{"compound": "MnFeB", "space_group": "Pnma", "method": "ML-r2SCAN meta-GGA", "remark": "without LO-TO splitting", "ω_max(Γ) [cm^-1]": 613}
{"compound": "K3Cd2InSb3I5", "space_group": "I-4m2", "method": "ML-r2SCAN+rVV10", "remark": "without LO-TO splitting", "ω_max(Γ) [cm^-1]": 200}
{"compound": "Fe2As (diiron arsenide)", "space_group": "P-62m", "method": "ML-r2SCAN meta-GGA", "remark": "without LO-TO splitting", "ω_max(Γ) [cm^-1]": 300}
{"compound": "Ca8Ni7Pd7Au6", "space_group": "P2_1/c", "method": "ML-r2SCAN meta-GGA", "remark": "without LO-TO splitting", "ω_max(Γ) [cm^-1]": 262}
{"compound": "Cu2CdSiSe4", "space_group": "Pc", "method": "ML-r2SCAN+rVV10", "remark": "without LO-TO splitting", "ω_max(Γ) [cm^-1]": 416}
{"compound": "LiBS2 (lithium metathioborate)", "space_group": "P4mm", "method": "ML-r2SCAN+rVV10", "remark": "without LO-TO splitting", "ω_max(Γ) [cm^-1]": 851}
{"compound": "CaCu2O2", "space_group": "P-1", "method": "ML-HSE06 hybrid DFT", "remark": "without LO-TO splitting", "ω_max(Γ) [cm^-1]": 638}
{"compound": "YCuMnO4", "space_group": "P2/m", "method": "ML-r2SCAN+U", "remark": "without LO-TO splitting", "ω_max(Γ) [cm^-1]": 664}
{"compound": "Mn3WS6", "space_group": "R-3", "method": "ML-r2SCAN meta-GGA", "remark": "without LO-TO splitting", "ω_max(Γ) [cm^-1]": 368}
{"compound": "C9H7NO4Zn", "space_group": "C2/c", "method": "ML-r2SCAN+rVV10", "remark": "without LO-TO splitting", "ω_max(Γ) [cm^-1]": 3339}
{"compound": "ordered Ti0.125Hf0.875O2", "space_group": "Immm", "method": "ML-HSE06 hybrid DFT", "remark": "without LO-TO splitting", "ω_max(Γ) [cm^-1]": 800}
{"compound": "SrVTi2O6", "space_group": "C2/c", "method": "ML-r2SCAN+U", "remark": "without LO-TO splitting", "ω_max(Γ) [cm^-1]": 794}